{"formula": "amorphous Sb92La8 oxynitride with 43% N", "xc": "ML-r2SCAN+rVV10", "remark": "a learned potential made the glass", "density [g/cm³]": 5.77}
{"formula": "amorphous Y83Al17 oxide", "xc": "ML-r2SCAN+rVV10", "remark": "a learned potential made the glass", "density [g/cm³]": 4.86}
{"formula": "a-Te-Sb-Ge (40 at.% Sb and 18 at.% Ge, balance Te)", "xc": "ML-r2SCAN+rVV10", "remark": "a learned potential made the glass", "density [g/cm³]": 5.83}
{"formula": "amorphous Ta77Mg23 oxide", "xc": "ML-r2SCAN+rVV10", "remark": "a learned potential made the glass", "density [g/cm³]": 7.15}
{"formula": "amorphous Y39Zr31Hf30 oxide", "xc": "ML-r2SCAN+rVV10", "remark": "a learned potential made the glass", "density [g/cm³]": 6.59}
{"formula": "amorphous boron silicon aluminum oxide (Si/(B+Si+Al) = 0.42, Al/(B+Si+Al) = 0.15)", "xc": "ML-r2SCAN+rVV10", "remark": "a learned potential made the glass", "density [g/cm³]": 2.10}
{"formula": "Fe-Ta-Zr metallic glass (27 at.% Ta and 20 at.% Zr, balance Fe)", "xc": "ML-DFT (r2SCAN)", "remark": "a learned potential made the glass", "density [g/cm³]": 10.33}
{"formula": "a-Te-Bi (32 at.% Bi, balance Te)", "xc": "ML-r2SCAN+rVV10", "remark": "a learned potential made the glass", "density [g/cm³]": 6.45}
{"formula": "amorphous Zn56W18Sc18Ge8 oxide", "xc": "ML-r2SCAN+rVV10", "remark": "a learned potential made the glass", "density [g/cm³]": 5.62}
{"formula": "amorphous Ti51Cu49 oxide", "xc": "ML-r2SCAN+rVV10", "remark": "a learned potential made the glass", "density [g/cm³]": 4.69}
{"formula": "a-Se-Sb-Te-Si (33 at.% Sb, 21 at.% Te and 10 at.% Si, balance Se)", "xc": "ML-r2SCAN+rVV10", "remark": "a learned potential made the glass", "density [g/cm³]": 4.98}
{"formula": "amorphous Nb72Lu28 oxide", "xc": "ML-r2SCAN+rVV10", "remark": "a learned potential made the glass", "density [g/cm³]": 5.53}
{"formula": "amorphous Al85Mo15 oxide", "xc": "ML-r2SCAN+rVV10", "remark": "a learned potential made the glass", "density [g/cm³]": 3.77}
{"formula": "amorphous zinc gallium oxide (Ga/(Zn+Ga) = 0.47)", "xc": "ML-r2SCAN+rVV10", "remark": "a learned potential made the glass", "density [g/cm³]": 5.31}
{"formula": "a-ITZO (In:Zn:Sn = 49:33:18)", "xc": "ML-r2SCAN+rVV10", "remark": "a learned potential made the glass", "density [g/cm³]": 6.52}
{"formula": "amorphous tellurium lanthanum tantalum oxide (Te0.8La0.14Ta0.06O1.96)", "xc": "ML-r2SCAN+rVV10", "remark": "a learned potential made the glass", "density [g/cm³]": 5.74}
{"formula": "amorphous Zr₀.₅₆Hf₀.₃₇La₀.₀₇O₀.₂₆₆N₁.₁₃₃", "xc": "ML-r2SCAN+rVV10", "remark": "a learned potential made the glass", "density [g/cm³]": 7.28}
{"formula": "Ni-Co-Si metallic glass (44 at.% Co and 9 at.% Si, balance Ni)", "xc": "ML-DFT (r2SCAN)", "remark": "a learned potential made the glass", "density [g/cm³]": 8.54}
{"formula": "amorphous tantalum zinc titanium oxide (Zn/(Ta+Zn+Ti) = 0.26, Ti/(Ta+Zn+Ti) = 0.15)", "xc": "ML-r2SCAN+rVV10", "remark": "a learned potential made the glass", "density [g/cm³]": 6.93}
{"formula": "amorphous aluminum tellurium calcium oxide (Te/(Al+Te+Ca) = 0.36, Ca/(Al+Te+Ca) = 0.13)", "xc": "ML-r2SCAN+rVV10", "remark": "a learned potential made the glass", "density [g/cm³]": 4.21}
{"formula": "a-Se-S-As (43 at.% S and 7 at.% As, balance Se)", "xc": "ML-r2SCAN+rVV10", "remark": "a learned potential made the glass", "density [g/cm³]": 3.30}
{"formula": "a-SiAlHfON (16.8 at.% Si, 15.3 at.% Al, 7 at.% Hf, 41.4 at.% O and 19.5 at.% N)", "xc": "ML-r2SCAN+rVV10", "remark": "a learned potential made the glass", "density [g/cm³]": 4.32}
{"formula": "a-AlBON (35.9 at.% Al, 6.8 at.% B, 43.5 at.% O and 13.7 at.% N)", "xc": "ML-r2SCAN+rVV10", "remark": "a learned potential made the glass", "density [g/cm³]": 2.97}
{"formula": "amorphous tin indium zirconium oxide (In/(Sn+In+Zr) = 0.3, Zr/(Sn+In+Zr) = 0.09)", "xc": "ML-r2SCAN+rVV10", "remark": "a learned potential made the glass", "density [g/cm³]": 6.56}